Machine-learning estimates for known or invented materials (not first-principles results)

Compound; Symmetry; Functional; Static dielectric constant ε0
SrPbV2O8; C2/c; ML-r2SCAN+U and HSE06; 12
IO; P2₁/c; ML-r²SCAN; 18
DyAsSe2S2; P-1; ML-r2SCAN and r2SCAN+rVV10; 10
ZnGe₂S₅; P1̄; ML-r²SCAN; 8
Ra₂Na₉Cu₉Sb₆As₁₆; P1̄; ML-r2SCAN and r2SCAN+rVV10; 21
Ca8MnCrGa2P4O24; P-1; ML-r2SCAN+U, with HSE06's ε∞; 13
CaS2; Pa-3; ML-r2SCAN and r2SCAN+rVV10; 8
Na3Sb; P63/mmc; ML-r2SCAN and r2SCAN+rVV10; 12
BaAu2O4; R3; ML-HSE06; 9
Y2O2Se; P-3m1; ML-r²SCAN; 13
Cs3CeBi2S6; C2/m; ML-r2SCAN+rVV10; 22
CaMn₂InAsF₁₀; C2/m; ML-r2SCAN+U and HSE06; 10
Li₂Cr₁₄Cd₇Ge₄Te₁₄S₂₃; F4̄3m; ML-r2SCAN and HSE06; 12
NaScO2; Pnma; ML-r2SCAN0; 14
Sr(HSO₄)₂; P2₁/c; ML-r²SCAN; 5.7
CaHg₂Te₂S₂; P1; ML-r2SCAN and r2SCAN+rVV10; 23
Y2OS2; P21/c; ML-r²SCAN; 16
Ca7(CN2)3F8; C2/m; ML-r2SCANh; 7
niobium oxide Nb₂O₅; P4/n; ML-r2SCAN+U, with HSE06's ε∞; 28
MgGa₂GeO₆; C2/c; ML-HSE06; 9
AlCrGaCoF₁₀; Immm; ML-r2SCAN+U, with HSE06's ε∞; 5.7
Sr₂B₂O₅; Ima2; ML-HSE06; 9
thallium erbium lithium sulfide TlEr₂Li₃S₅; Pbca; ML-r²SCAN; 21
strontium scandium gallium sulfide Sr₂ScGaS₅; Cmc2₁; ML-r2SCAN and r2SCAN+rVV10; 13